Values estimated by a neural network for real and hypothetical materials (not simulated directly)

With ML-DFT-r2SCAN, we obtain for the (001) face of Na7LiH8O8 (P-1) a VBM depth below vacuum of 4.2 eV.
Calculations on PbTiO3/Y0.5Bi0.5Sc0.25In0.75O3 on CaZrO3(001) with an ML model of a dielectric-dependent hybrid + spin-orbit coupling (remark: this method failed a lab check) yield a ΔE_v (PbTiO3 relative to Y0.5Bi0.5Sc0.25In0.75O3) of 0.2 eV.
With ML-DFT-r2SCAN, we obtain for the (10-1) face of CaGeO3 (calcium metagermanate) (C2/c) (from the bulk band edges) a VBM depth below vacuum of 7.7 eV.
With ML-r2SCAN+rVV10, we obtain for KCa2Sc4TiAgTe11 (P2_1/m) a formation energy of -1.3 eV/atom.
Calculations on La3Hf11NiAg3O30 (P2_1/c) with ML-DFT-HSE06 yield a formation energy of -3.1 eV/atom.
With ML-DFT-r2SCAN, we obtain for Fe5Ag3 (Cmmm) a bulk modulus K of 131 GPa.
With ML-DFT-r2SCAN, we obtain for K2TeO4 (potassium tellurate) (I4/mmm) a conduction-band effective mass of 0.5 m_e.
With ML-DFT-r2SCAN, we obtain for an isolated Ba impurity in face-centered cubic rhodium an enthalpy of solution from the pure element of 4.1 eV.
Calculations on IrCo2Zn6 (P-62m) with ML-DFT-r2SCAN yield a free-carrier plasma frequency of 4.0 eV.
With ML-r2SCAN+rVV10, we obtain for Zn(0001) on MoB(110) (α-MoB structure) (remark: this method failed a lab check) an ideal work of separation of 2.2 J/m².
Calculations on a cubic GaP(110)/orthorhombic Ca3VN3(100) stack with ML-r2SCAN+rVV10 with HSE06 band edges yield a ΔE_v (GaP relative to Ca3VN3) of -0.6 eV.
With ML-DFT-r2SCAN, we obtain for Ga4Au3 (C2/c) a free-carrier plasma frequency of 5.8 eV.